Estimates, from a fitted model

# ML-estimated formation enthalpy [eV/atom]; ML-estimated thermal conductivity κ [W/(m K)]
hexagonal Cd$_{7}$Cu$_{3}$ (P6$_{3}$/mmc) -0.03 92
Cs3Ag(MoO4)2 -1.96 0.80
Se$_{2}$Ag -0.08 5.9
trigonal SnSbCl (P3m1) -0.56 4.16
CsGaBr4 -1.50 0.491
Tl$_{11}$Se$_{3}$ -0.20 7.1
CsSi$_{4}$ -0.08 12.6
SrCuGe$_{2}$O$_{6}$ -2.06 3.13
TlBr$_{3}$ (thallium(III) bromide) -0.58 0.433
La$_{3}$SnSe$_{3}$Cl$_{5}$ -2.21 0.77
Cr$_{4}$P$_{3}$ -0.53 5.8
Ca$_{3}$Ga$_{2}$B$_{8}$S$_{18}$ -0.97 2.19
TiSe$_{4}$ -0.74 1.53
MnSi$_{2}$ (manganese disilicide) -0.28 10.3
RbSmV$_{4}$O$_{12}$ -2.66 2.17
Ba$_{3}$V$_{0.6}$Ti$_{0.4}$RuO$_{6.76}$ -2.73 1.24